Estimated by a model fitted to DFT

monoclinic ZrO2, substitutional Zn on the Zr site and one C atom in place of a host O atom side by side / estimated HSE06 (remark: shallow levels aren't counted) / charge transition level (+6/+4) below the conduction band minimum: 4.95 eV